A fitted model's guesses for possibly hypothetical materials:

Calculations on Li3AcCuH8 (Cmcm) with ML-r2SCAN (remark: without LO-TO splitting) yield a highest zone-center phonon frequency of 1642 cm-1.